Output of a DFT surrogate for known or invented materials (not simulated directly)

* crystalline Sr3HfN4 on amorphous ZrO2: ML-DFT (r2SCAN) (remark: a learned potential made the glass) unrelaxed Wad 3.06 J m⁻²
* largely disordered Sc3Y gate on amorphous zirconia, with 7 interfacial O atoms per nm²: ML-DFT (r2SCAN) (remark: a learned potential made the glass) unrelaxed Wad 4.27 J m⁻²
* largely disordered IrRu gate on amorphous zirconia, with 7 interfacial O atoms per nm²: ML-DFT (r2SCAN) (remark: a learned potential made the glass) unrelaxed Wad 1.85 J m⁻²
* Ni3Ga gate on amorphous zirconia: ML-DFT (r2SCAN) (remark: a learned potential made the glass) unrelaxed Wad 1.50 J m⁻²